## As<sub>2</sub>BaIn<sub>2</sub> in P2/m, monoclinic, T/K = 300
ML-r2SCAN+rVV10 results
heat-capacity-weighted mean anharmonic linewidth relative to frequency (%): 1.30

## Gd<sub>4</sub>PtSeTe<sub>2</sub> in P2/m, monoclinic
ML-r2SCAN+rVV10 results
density: 8.79 g/cm^3

## Fddd TiSi2(001) on Fm-3m Mg2Sn(111)
ML-r2SCAN+rVV10 results
interfacial dipole: 0.57 eV

## KLiSi2O5 in P21
ML-DFT (r2SCAN) results
hole eff. mass (c direction): 8.8 m_e